Machine-learning estimates, not calculations

## monoclinic HfO2, Ca_Hf-Co_i pair
estimated HSE06 results
remark: shallow levels aren't counted
-2/-3 level relative to the VBM: 5.48 eV

## 4H-SiC (space group P63mc), F_C-Sb_Si complex
ML-HSE06 results
remark: shallow levels aren't counted
transition level below conduction band (+2/+1): 1.1 eV